Approximate values: calculated results with some random noise added.

Approximate DFT-r2SCAN predicts the segregation energy from bulk GaAs for Mg incorporated on Al or Ga sites at the AlAs/GaAs(001) heterojunction interface (0.78×10¹⁴/cm²) to be about 0.0 eV.
When Ar migration by the interstitial mechanism in Al2O3 (C2/m, θ-phase, charge 0) is treated with approximate DFT-r2SCAN, the upper bound on the migration barrier in the (1 0 0) plane is 3.3 eV.
The short answer is that the approximate DFT-HSE06 segregation energy from bulk GaAs for Si incorporated on Al or Ga sites at the Al0.5Ga0.5As/GaAs(001) heterojunction interface (1.56×10¹⁴/cm²) is about 0.02 eV.
Here the energy for Ge-site substitution in the Si0.5Ge0.5 interior with respect to the main interfacial site for substitutional N on Ge or Si sites at the Si0.5Ge0.5/Si(001) interface (1.69×10¹⁴/cm²) (remark: another sort of site lies lower; the alloy is an ordered stand-in) is given by approximate DFT-r2SCAN as about 0.3 eV.
We consider beryllium in tungsten at 800 K, for which the approximate DFT-r2SCAN segregation free energy at grain boundaries (ΔF_seg) is about -1.8 eV.
According to approximate DFT-HSE06, the (0/-) acceptor level below the conduction band for the carbon-gallium pair (C(O)–Ga(Si)) in alpha-quartz silica (remark: C_O–Ga_Si can rearrange into a lower defect) equals 3.60 eV.
With approximate DFT-r2SCAN, the minimum computed energy of the pair at 2.99 Å relative to the pair at its shortest separation (total charge 0) for the carbon-carbon pair (C(B)–C(N)) in c-boron nitride is 1.40 eV.
For a system consisting of PtIn2 on BAs(001) (remark: this method failed its lab check), the approximate r2SCAN with HSE06 band edges Schottky barrier to the valence band is 0.4 eV.
The entry for phosphorus-site gallium (Ga(P)) in indium phosphide (remark: Ga_P(+1) can rearrange into a lower defect) records the approximate DFT-HSE06 (4+/+) transition level below the conduction band as about 1.8 eV.
Our approximate DFT-HSE06 estimate of the metastable (+/0) donor level below the conduction band for interstitial C next to interstitial N in 4H-SiC (P63mc) is about 0.3 eV.
Q: What is the approximate DFT-r2SCAN ΔE_seg per defect for a Mo Σ3(111) grain boundary with a vacancy at the loose site (2-fold supercell)? A: about -2.01 eV.
Based on approximate DFT-r2SCAN, the upper bound to the energy barrier for migration in three dimensions for S migration by the vacancy mechanism in InGaAs2 (P-4m2, ordered zinc-blende, on As's site, paired with a vacancy of As, charge +2) (remark: The search reached its limit of time before it had tried every likely hop, so a lower path is likelier than usual; The guest and the vacancy have formal charges of one sign, so they may repel, and be kept together only by the definition) is estimated at 2.53 eV.
The approximate DFT-r2SCAN unrelaxed W_sep for crystalline Pt on amorphous ZrO2 with 7 O/nm² between them (remark: a learned potential made the glass) is 0.7 J/m².
Turning to N on O's site next to Nb on Hf's site in monoclinic HfO2 (P21/c), the approximate DFT-HSE06 metastable (+/0) donor level below the conduction band amounts to 5.06 eV.
The approximate DFT-HSE06 value of the metastable (0/-) acceptor level above the valence band for the gallium-sodium pair (Ga(Mg)–Na(Mg)) in magnesium oxide is about 5.98 eV.
